Machine-learning estimates, not calculations

Crystal  Theory  Remark  Ideal work of separation [J/m^2]
RuO₂(110)/CuPd(110) interface  estimated r²SCAN+rVV10  this method has passed no lab check, and failed one on pairs that react  1.79
Hf(0001) on Ta2B(101) (CuAl2 structure)  estimated r²SCAN+rVV10  this method has passed no lab check, and failed one on pairs that react  4.55